These calculated values have been blurred a little, so none is exact

monoclinic HfO2 (P21/c), vacant O site beside substitutional W on the Hf sublattice | approximate HSE06 | transition level above valence band (+1/0) 4.13 eV
θ-Al2O3, complex of Ga replacing an Al atom and substitutional Hf on the Al sublattice | approximate HSE06 | binding energy (positive if they attract) (Fermi level at the valence band's top) 0.14 eV
wurtzite GaN (P63mc), Li substituting for Ga adjacent to an interstitial H atom | approximate HSE06 | ε(0/-1) above the valence band maximum 0.13 eV